Crystal, Space group, Theory, Remark, Result
Al1 Cu4 Si1, No. 38, ML-r2SCAN, -, formation energy -0.07 eV atom⁻¹
amorphous Zn68As18Sn14 oxide, -, ML-r2SCAN, a learned potential made the glass, static dielectric constant ε_0 12.7
Zr2InN(0001)/monoclinic Ga2O3(100), -, ML-r²SCAN+rVV10, this method failed a lab check, work of separation W_sep 2.63 J/m2
amorphous 65.3P2O5-34.7WO3 (mol%), -, ML-r²SCAN+rVV10, a learned potential made the glass, formation energy per atom -2.20 eV atom⁻¹
Ir1 Mg1 Rh2, No. 123, ML-r2SCAN, -, bulk elastic modulus 211 GPa
amorphous 53.3SrO-35.6SiO2-11.1Y2O3 (mol%), -, ML-r2SCAN, a learned potential made the glass, formation energy per atom -3.30 eV atom⁻¹
Ca2 Cr2 O8 V1, No. 100, ML-r²SCAN+U, -, effective mass (holes) 7.2 m_0
K3LiIrO4, C2/c, ML-r2SCAN, -, estimated bandgap 1.23 eV